Estimates only: a machine-learned model predicted what each named method would give, and no value below is a calculation or measurement. Some random noise has been added.

In the surrogate HSE06 description of an extra aluminum atom between lattice sites attached to a vacancy decorated with one Bi on adjacent substitutional sites in diamond cubic Si (Fd-3m), the trapping energy (energy released when the neutral cluster binds one more neutral interstitial) is 4.7 eV.
System: Be on Ge's site next to interstitial vanadium in diamond-cubic Ge (Fd-3m); functional: surrogate HSE06; E_bind (neutral defects, isolated defects minus complex): about 2.10 eV.
At the surrogate HSE06 level, the binding energy (positive if they attract) (between neutral defects) for a Ge vacancy defect next to Re substituting for Si (Vac_{Ge}–Re_{Si}) in zincblende Si₀.₅Ge₀.₅ (ordered mixed crystal) is about 2.2 eV.
The short answer is that the surrogate HSE06 overall binding energy for the Sb2N2V complex in diamond-cubic germanium (Fd-3m) (remark: all defects neutral) is about 6.7 eV.
The stepwise interstitial binding energy for the complex formed when molybdenum at an interstitial site joins a single N2V defect in diamond-cubic germanium (remark: all defects neutral), according to surrogate HSE06, is 3.60 eV.
Evaluating the E_b (positive means attraction) for neutral pair from neutral constituents for a pair made of a substitutional Li dopant and interstitial Ta in Ge with surrogate HSE06 gives about 2.6 eV.
The surrogate HSE06 value of the Eb (energy released on pairing) for neutral defects for H on Ge's site next to interstitial Pt in zinc-blende SiGe (F-43m, an ordered alloy) is 4.32 eV.
Within the surrogate HSE06 approximation, the Eb (positive if bound) for neutral pair from neutral constituents for Pd on Si's site next to interstitial N in zinc-blende SiGe (F-43m, an ordered alloy) takes the value 1.02 eV.
Q: What is the surrogate HSE06 binding energy (positive if they attract) (between neutral defects) for Br on Ge's site next to Cd on Ge's site in diamond-cubic Ge (Fd-3m)? A: 1.92 eV.
Entry for a complex of one vacancy and three Si on adjoining lattice sites in Ge after capturing one carbon atom in an interstitial position: surrogate HSE06 trapping energy (energy released when the neutral cluster binds one more neutral interstitial) = 5.27 eV.
